Values estimated by a neural network for real and hypothetical materials (not first-principles results)

cubic PtAs2 (110)/rhombohedral Ba3As2O8 (0001) by ML-r²SCAN+rVV10 with HSE06 band edges -> valence offset (film less substrate) 1.9 eV